CaFe2S4 in Cmcm; ML-r²SCAN; magnetic moment 0.000 μB/atom
LiAg2Rh3S4O2 in P-1; ML-r²SCAN; magnetic moment 0.000 μB/atom
Ca4BiTe3 in I4/mmm; ML-r²SCAN+rVV10; magnetic moment 0.000 μB/atom
Be2Mn3O8 in R-3m; ML-r²SCAN+U; magnetic moment 0.113 μB/atom